{"compound": "CeNpAsO", "space_group": "P21", "system": "(100) surface", "method": "ML-r2SCAN", "work function φ [eV]": 2.68}
{"compound": "Na2S2", "space_group": "P-62m", "system": "at 300 K", "method": "ML-r2SCAN", "lattice thermal conductivity without isotope scattering [W m-1 K-1]": 2.00}